Learned estimates of DFT results for known or invented materials:

## Si2Ir5GaB2 (Immm), Ga and Si on each other's sites, charge: 0
ML-DFT-r2SCAN results
energy to exchange two nearby atoms: 0.04 eV

## Ga2AlN3 (Imm2), Fe_Ga defect
ML-r2SCAN with HSE06 band edges results
remark: further charges may be stable
transition level above valence band (0/-1): 3.27 eV

## In0.25Ga0.75As0.75Sb0.25/In0.25Al0.75P on GaAs(001)
ML-HSE06 + SOC results
remark: this method failed a lab check
hole barrier from the first layer into the second: 1.32 eV

## Mn2GeTcO6(1 1 -2) slab (P2_1/c)
ML-DFT-r2SCAN results
ionization energy: 5.12 eV